These calculated values have been blurred a little, so none is exact

- monoclinic zirconium oxide (No. 14), Ti atom occupying a Zr lattice site neighboring a Si atom occupying a Zr lattice site: approximate HSE binding energy (positive if they attract) (between neutral defects) 0.34 eV
- monoclinic HfO2 (P21/c), Al on Hf's site next to Si on Hf's site: approximate HSE transition level above valence band (0/-1) 0.61 eV